Formula & Space group & Method & Result \\
\hline
Ge2P2Se6 & R-3 & ML-r2SCAN+rVV10 & minimum lattice thermal conductivity κ$_{min}$ 0.416 W/(m·K) \\
Y$_{30}$Sc$_2$Pd$_{12}$Rh$_3$ & P$\bar{4}$m2, #115 & ML-r2SCAN & interband ε$_2$ at 1 eV 32.0 \\